Sr4As2O (P21/m); ML-r²SCAN; estimated band gap 1.11 eV
Pb7MgZr8O24 (P1); ML-r²SCANh; estimated band gap 3.89 eV
Al3C (P21/m); ML-r²SCAN; estimated band gap 0.00 eV
Np2Rb2O7 (C2/m); ML-r²SCAN+U; estimated band gap 1.76 eV
UBiY2S6 (C2/m); ML-r²SCAN+rVV10; estimated band gap 0.69 eV
Ge2CuIn (I4/mmm); ML-r²SCAN+rVV10; estimated band gap 0.00 eV
Ni2MnCa (Cmcm); ML-r²SCAN; estimated band gap 0.00 eV
YBa2S3 (C2/m); ML-r²SCAN+rVV10; estimated band gap 0.00 eV